formula; symmetry; system; functional; remark; result
GeSiSbTe glass (atomic ratio Ge:Si:Sb:Te = 8:16:20:56); -; -; ML-HSE06; a learned potential made the glass; estimated gap without tail states 1.47 eV
GdZn3As3; P6_3/mmc, no. 194; single As ↔ Zn site swap, charge: 0; ML-r2SCAN; -; energy to exchange two nearby atoms 3.02 eV
Sc3VCu2S8; P-3m1; -; ML-r2SCAN; without LO-TO splitting; highest zone-center phonon frequency 379 cm⁻¹
Gd5Fe3Cu4O16; C2; -; ML-r2SCAN; -; shear modulus 65 GPa
CaLiO2; R-3m, no. 166; lithium vacancy migration, ion charge: 1, path: the easiest; ML-HSE06 on a learned potential's paths; -; migration barrier 0.63 eV
FrCs2La2PrF12; P-1, no. 2; -; ML-r²SCAN+rVV10; -; shear modulus 17.1 GPa
Mg2HgSe3(100) surface; P-4m2, no. 115; -; ML-r2SCAN; -; ionization potential 6.15 eV
Hf–Al–O–N glass (25.9 at.% Hf, 14 at.% Al, 34.9 at.% O and 25.3 at.% N); -; -; ML-r²SCAN with HSE06's shift; "a learned potential made the glass; this method failed a lab check"; estimated Tauc gap 3.64 eV
β-In0.25Ga1.75O3/β-Al0.25In0.5Ga1.25O3 heterojunction, (001) orientation, at the in-plane lattice constant of β-Ga2O3; -; -; an ML model of a dielectric-dependent hybrid+SOC; this method failed a lab check; hole barrier from the first layer into the second -0.18 eV
Si24.6Y10.5O64.9 glass; -; -; ML-r2SCAN; a learned potential made the glass; formation energy -3.17 eV/atom
Zr2V3Ge4; Pnma, no. 62; -; ML-r2SCAN; -; shear modulus 99 GPa
CuCdGaS3(130) surface; C222_1, no. 20; from the bulk band edges; ML-HSE06; -; ionization potential 5.97 eV
Ni6P2O9; P-31c, no. 163; -; ML-PBE0; -; estimated band gap 4.12 eV
Li5Ni6Pt4(10-10) surface; P6_3/mmc, no. 194; -; ML-RPBE; -; adsorption energy of CH3 by RPBE 0.45 eV
Ir5Si2B(001) surface; I4/mcm, no. 140; -; ML-RPBE; -; adsorption energy of N by RPBE -0.13 eV
TiCu/ZnS(110); -; -; ML-r2SCAN; -; interface energy -0.44 J/m²
LuSiGe; Cmcm, no. 63; -; ML-r2SCAN; -; resistivity at 300 K 16.4 μΩ cm
amorphous La₀.₄₈Ti₀.₄₂Ta₀.₁O₁.₈₁; -; -; ML-r2SCAN; a learned potential made the glass; static dielectric constant 24.1
Cu4Zn3Ga; P4/mmm, no. 123; -; ML-r2SCAN; -; plasma energy in r2SCAN 8.71 eV
Sr4Os7(0001) surface; P-3m1, no. 164; -; ML-r2SCAN; -; surface energy 0.35 J/m²
NiU2O6; P321; -; ML-HSE06; -; estimated band gap 3.52 eV
Cu2ZnGeS4(110) deposited on CuAlSe2(101); -; -; ML-r²SCAN+rVV10; this method failed a lab check; work of separation 0.75 J/m²
Pd3W on amorphous Al2O3; -; -; ML-r2SCAN; "a learned potential made the glass; this method failed a lab check"; effective work function 4.67 eV
Pm-3m ThTe(100) on Fm-3m PbSe(100); -; -; ML-r²SCAN+rVV10 with HSE06 band edges; this method failed a lab check; electron barrier -0.04 eV